Neural-network predictions for real and hypothetical materials (not first-principles results):

compound	symmetry	theory	static k value
Cu2B2Se3Te	No. 31	ML-HSEsol	9.0